However they are worded, all statements below give machine-learned estimates of the named method's results, not calculations or measurements. Some random noise has been added.

Note on Ta(110) in contact with Pd2Si(10-11) (Fe2P structure) across an interface containing S at 5.9 atoms per nm² (remark: this method has passed no lab check, and failed one on pairs that react): impurity-modified work of separation with surrogate r2SCAN+rVV10 is 1.55 J/m2.
When the Bi(0001)/wurtzite-type ZnO(10-10) interface after the addition of Cl at 0.86 monolayer coverage (remark: this method failed a lab check: a work of adhesion's change between two substrates) is treated with surrogate r2SCAN+rVV10, the interfacial work of separation (both surfaces relaxed, impurity retained by the one that binds it more strongly) is 0.7 J/m2.
In the surrogate r2SCAN description of the Cl_i defect placed at the V2H-on-Si(001) interface (remark: an idealized interface), the bulk-to-interface transfer energy (dopant energy at the best interface site minus that in the semiconductor) is -1.72 eV.
If you need the defect-defect binding energy for a complex of the Al_i defect and the B_i defect at nearest-neighbour separation in Ge (Fd-3m) (remark: all defects neutral), surrogate HSE06 gives 1.76 eV.
Entry for Te substituting for Ge at the junction of Pt and Ge(111) (remark: an idealized interface): surrogate r2SCAN interfacial dopant segregation energy = -1.7 eV.
If surrogate HSE06 is used for the vacancy-dopant cluster Be3BiV in silicon, the resulting total binding energy (fully separated minus clustered, neutral charge states throughout) is 7.3 eV.
Entry for the Os/Si(110) interface with a single Ti interstitial (remark: an idealized interface): surrogate r2SCAN segregation energy (dopant energy at the best interface site minus that inside the semiconductor) = -2.28 eV.
For the interfacial work of separation of the interface between Sn(100) and zircon-type ZrSiO4(101) containing 1.2e15 O atoms per square centimetre (remark: this method failed a lab check: a work of adhesion's change between two substrates), surrogate r2SCAN+rVV10 yields 1.2 J/m2.
If you need the relaxed adhesion energy (work per area to split the interface, minimized over which surface keeps the impurity) for Fe2P-type Pd2Si(11-21) coated with Os(0001), with 5.6e14 atoms/cm² of Ti at the boundary (remark: this method has passed no lab check, and failed one on pairs that react), surrogate r2SCAN+rVV10 gives about 4.18 J/m2.
The entry for an extra W atom between lattice sites directly beside vanadium on the W sublattice in WS2 (P63/mmc) records the surrogate HSE06 complex binding energy (sum of the two neutral formation energies minus that of the neutral pair) as 1.62 eV.
For the relaxed film-substrate work of separation of Na(110) on fluorite-type SrF2(111) with Mg impurities at 5.6e14 cm⁻² between them (remark: this method failed a lab check: a work of adhesion's change between two substrates), surrogate r2SCAN+rVV10 yields 0.4 J/m².
Property: dopant segregation energy (best interface site relative to the semiconductor interior, negative if the interface is preferred); system: interstitial Au at the boundary between Ge(110) and a film of PtSi (remark: an idealized interface); surrogate r2SCAN value: about -1.9 eV.
Surrogate HSE06 puts the defect-defect binding energy for the first-neighbour pair formed by the Sn_Si substitutional defect and Fe at a site normally held by Ge in SiGe (F-43m) (remark: all defects neutral) at 0.34 eV.
For an overlayer of NiAl(110) on Ta-ended Ta2B(001) (CuAl2 structure) with 13.5 atoms/nm² of O at the buried interface (remark: not checked against measurements), the work of separation after relaxation at the surrogate r2SCAN level of theory is 0.89 J/m².
The entry for the interface between W(110) and AlF3(01-12) (rhombohedral trifluoride structure) containing 11.1 atoms of H per square nanometre (remark: not checked against measurements) records the surrogate r2SCAN relaxed work of separation as about 0.2 J/m².
